Task: estimate the ML-r2SCAN+U result for Nb4SrO12 (P1) (remark: without LO-TO splitting).
Answer: highest phonon wavenumber at q = 0 (without LO–TO splitting) 983 cm⁻¹

Task: estimate the ML-DFT-r2SCAN result for Sr2Ho3Ir4In4Si6 (P4/mbm).
Answer: shear modulus 60 GPa

Q: What does ML-DFT-r2SCAN give for a (102)-oriented Hg2SiO4 surface (Fddd)?
A: The IP is 6.87 eV.

Task: estimate the ML model of the study of a defect (r2SCAN+rVV10, against HSE06's band edges) result for P incorporated on the Se sublattice (PSe) in BiW2Se4Br3 (P312) (remark: further charges may be stable).
Answer: mid-gap defect formation energy in the most favourable chemical-potential limit 0.64 eV